Surrogate-model predictions

{"formula": "SrTiO₃ (110) [Pm3̄m] covered by Cu₃Au (110) [Pm3̄m]", "xc": "surrogate r²SCAN+rVV10", "remark": "this method failed a lab check: work of separation", "work of separation (WoS) [J/m²]": 1.31}
{"formula": "R-3m KLaO2(10-14) on Cmc21 K2S3(010)", "xc": "surrogate r²SCAN+rVV10", "work of separation (WoS) [J/m²]": 0.6}
{"formula": "CuAlSe₂ (103) [I4̄2d] covered by CuInSe₂ (103) [I4̄2d]", "xc": "surrogate r²SCAN+rVV10", "work of separation (WoS) [J/m²]": 1.32}
{"formula": "GaSb (110) [F4̄3m] covered by ZnIn₂Te₄ (100) [I4̄]", "xc": "surrogate r²SCAN+rVV10", "work of separation (WoS) [J/m²]": 0.51}